Surrogate-model predictions

sinoite (Si₂N₂O), complex formed by a boron-on-silicon substitution and a molybdenum-on-silicon substitution (B_Si–Mo_Si) by surrogate hybrid DFT (HSE06) → complex binding energy for neutral pair from neutral constituents (positive if bound) 2.45 eV
indium gallium zinc oxide InGaZnO₄ in P2/m, monoclinic, complex formed by a cadmium-on-gallium substitution and an antimony-on-gallium substitution (Cd_Ga–Sb_Ga), modeled as an ordered alloy by ML-predicted hybrid DFT (HSE06) → complex binding energy for (Cd_Ga-Sb_Ga)²⁺ from Cd_Ga⁰ + Sb_Ga²⁺ (positive if bound) 0.2 eV
AlAs in F-43m, Be migration by the interstitial mechanism, zinc-blende, charge +2 by ML-predicted DFT (r2SCAN) → migration barrier 0.44 eV
α-quartz SiO₂, complex formed by an aluminum-on-silicon substitution and a calcium-on-silicon substitution (Al_Si–Ca_Si) by ML-predicted hybrid DFT (HSE06) → complex binding energy for (Al_Si-Ca_Si)⁰ from Al_Si⁰ + Ca_Si⁰ (positive if bound) 1.92 eV
wurtzite BeO in P6₃mc, hexagonal, complex formed by an indium-on-beryllium substitution and a titanium-on-beryllium substitution (In_Be–Ti_Be) by ML-hybrid DFT (HSE06) → complex binding energy for (In_Be-Ti_Be)³⁺ from In_Be¹⁺ + Ti_Be²⁺ (positive if bound) -1.41 eV
wurtzite ZnO in P6₃mc, hexagonal, complex formed by a lanthanum-on-zinc substitution and a zirconium-on-zinc substitution (La_Zn–Zr_Zn) by ML-hybrid DFT (HSE06) (remark: shallow levels aren't counted) → trap level E_t − E_v (2+/3+) 2.29 eV
4H-SiC in P63mc, Pd on Si's site next to Sc on Si's site by ML-predicted hybrid DFT (HSE06) (remark: shallow levels aren't counted) → trap depth E_c − E_t (2−/1−) 1.53 eV
wurtzite GaN in P6₃mc, hexagonal, complex formed by cobalt at an interstitial site and fluorine at an interstitial site (Coᵢ–Fᵢ) by surrogate hybrid DFT (HSE06) (remark: shallow levels aren't counted) → trap level E_t − E_v (0/1+) 1.88 eV
bixbyite Sc₂O₃, complex formed by a zinc-on-scandium substitution and potassium at an interstitial site (Zn_Sc–Kᵢ) by surrogate hybrid DFT (HSE06) (remark: shallow levels aren't counted) → trap level E_t − E_v (0/1+) 0.79 eV
diamond cubic Si in Fd-3m, cubic, complex formed by chlorine at an interstitial site and copper at an interstitial site (Clᵢ–Cuᵢ) by ML-hybrid DFT (HSE06) → complex binding energy for neutral pair from neutral constituents (positive if bound) 0.88 eV
zircon-type ZrSiO₄, complex formed by a magnesium-on-silicon substitution and a phosphorus-on-oxygen substitution (Mg_Si–P_O) by surrogate hybrid DFT (HSE06) → complex binding energy for (Mg_Si-P_O)¹⁺ from Mg_Si²⁻ + P_O³⁺ (positive if bound) 3.65 eV
cubic Y2O3 in Ia-3, vacancy of Y next to interstitial Fe by ML-estimated hybrid DFT (HSE06) → complex binding energy for (V_Y-Feᵢ)⁰ from V_Y²⁻ + Feᵢ²⁺ (positive if bound) 4.22 eV